Output of a DFT surrogate for possibly hypothetical materials (not first-principles results):

ML-DFT-r2SCAN predicts that the crystalline HfYC$_{2}$/a-Al$_{2}$O$_{3}$ interface, with 2 interfacial O atoms per nm² (remark: a learned potential made the glass; this method failed a lab check) has an effective work function of 3.40 eV.
ML-DFT-r2SCAN predicts that the crystalline Nb$_{3}$Ga/a-HfSiO$_{4}$ interface (remark: a learned potential made the glass; this method failed a lab check) has an effective work function of 4.11 eV.
ML-DFT-r2SCAN predicts that the Y$_{3}$Co/a-ZrO$_{2}$ interface (remark: a learned potential made the glass; this method failed a lab check) has an effective work function of 3.57 eV.
ML-DFT-r2SCAN gives the crystalline HfTi/a-HfO$_{2}$ interface, with 2 interfacial O atoms per nm² (remark: a learned potential made the glass; this method failed a lab check) an effective work function of 3.55 eV.
ML-DFT-r2SCAN gives the SbTi/a-HfO$_{2}$ interface (remark: a learned potential made the glass; this method failed a lab check) an effective work function of 3.83 eV.
ML-DFT-r2SCAN gives the crystalline NbY/a-Al$_{2}$O$_{3}$ interface (remark: a learned potential made the glass; this method failed a lab check) an effective work function of 3.35 eV.
ML-DFT-r2SCAN predicts that the Mo$_{3}$Ca/a-HfO$_{2}$ interface, with 4.5 interfacial O atoms per nm² (remark: a learned potential made the glass; this method failed a lab check) has an effective work function of 3.40 eV.
ML-DFT-r2SCAN gives MoOs on amorphous Al2O3 with 4.5 O/nm² between them (remark: a learned potential made the glass; this method failed a lab check) an effective work function of 4.77 eV.
ML-DFT-r2SCAN predicts that the BaTi/a-HfO$_{2}$ interface (remark: a learned potential made the glass; this method failed a lab check) has an effective work function of 3.27 eV.
ML-DFT-r2SCAN predicts that the crystalline ReRu/a-HfO$_{2}$ interface (remark: a learned potential made the glass; this method failed a lab check) has an effective work function of 4.43 eV.
ML-DFT-r2SCAN predicts that the Be$_{3}$Co/a-ZrO$_{2}$ interface, with 7 interfacial O atoms per nm² (remark: a learned potential made the glass; this method failed a lab check) has an effective work function of 3.72 eV.
ML-DFT-r2SCAN gives LaPb on amorphous HfO2 (remark: a learned potential made the glass; this method failed a lab check) an effective work function of 3.32 eV.
ML-DFT-r2SCAN gives the Zn$_{3}$Au/a-ZrO$_{2}$ interface (remark: a learned potential made the glass; this method failed a lab check) an effective work function of 3.97 eV.
ML-DFT-r2SCAN gives the CoNb/a-HfO$_{2}$ interface (remark: a learned potential made the glass; this method failed a lab check) an effective work function of 3.82 eV.
ML-DFT-r2SCAN gives the Ca$_{3}$In/a-ZrO$_{2}$ interface (remark: a learned potential made the glass; this method failed a lab check) an effective work function of 3.53 eV.
ML-DFT-r2SCAN gives the crystalline Hf$_{3}$ScC$_{4}$/a-HfSiO$_{4}$ interface, with 4.5 interfacial O atoms per nm² (remark: a learned potential made the glass; this method failed a lab check) an effective work function of 3.84 eV.
ML-DFT-r2SCAN gives the TaNb/a-SiO$_{2}$ interface (remark: a learned potential made the glass; this method failed a lab check) an effective work function of 3.97 eV.
ML-DFT-r2SCAN gives the crystalline Zr$_{3}$Hf/a-ZrO$_{2}$ interface (remark: a learned potential made the glass; this method failed a lab check) an effective work function of 3.57 eV.
ML-DFT-r2SCAN predicts that the TiSb/a-Al$_{2}$O$_{3}$ interface (remark: a learned potential made the glass; this method failed a lab check) has an effective work function of 4.14 eV.
ML-DFT-r2SCAN gives the crystalline Hf$_{3}$MoC$_{4}$/a-ZrO$_{2}$ interface (remark: a learned potential made the glass; this method failed a lab check) an effective work function of 4.01 eV.
ML-DFT-r2SCAN gives Ga3Y on amorphous HfSiO4 (remark: a learned potential made the glass; this method failed a lab check) an effective work function of 3.79 eV.
ML-DFT-r2SCAN predicts that the largely disordered BaTa/a-HfO$_{2}$ interface (remark: a learned potential made the glass; this method failed a lab check) has an effective work function of 3.26 eV.
ML-DFT-r2SCAN predicts that the crystalline Zr$_{3}$ScC$_{4}$/a-ZrO$_{2}$ interface, with 7 interfacial O atoms per nm² (remark: a learned potential made the glass; this method failed a lab check) has an effective work function of 3.98 eV.
ML-DFT-r2SCAN predicts that the Ti$_{3}$Be/a-ZrO$_{2}$ interface, with 4.5 interfacial O atoms per nm² (remark: a learned potential made the glass; this method failed a lab check) has an effective work function of 3.66 eV.